Machine-learning estimates, not calculations

{"compound": "hafnon, HfSiO4", "system": "nearest-neighbour pair of C at a site normally held by O and Sn substituting for Hf", "method": "ML-HSE06", "remark": "shallow levels aren't counted", "0/-1 level, VBM-referenced [eV]": 3.37}
{"compound": "c-BN", "system": "one C atom in an interstitial position paired with Sc substituting for B at nearest-neighbour distance", "method": "ML-estimated HSE06", "binding energy for Sc_B(0) + C_i(+2) → Sc_B–C_i(+2) [eV]": 0.8}
{"compound": "diamond-cubic Ge", "system": "Cl_i defect as a nearest neighbour of Hf at a site normally held by Ge", "method": "estimated HSE06", "binding energy (attraction positive) for Hf_Ge(0) + Cl_i(+1) → Hf_Ge–Cl_i(+1) [eV]": 0.57}
{"compound": "2H-MoS2", "space_group": "P63/mmc", "system": "W_Mo-Fe_i complex", "method": "ML-estimated HSE06", "remark": "shallow levels aren't counted", "thermodynamic charge transition level (+1/0) from the valence band [eV]": 1.3}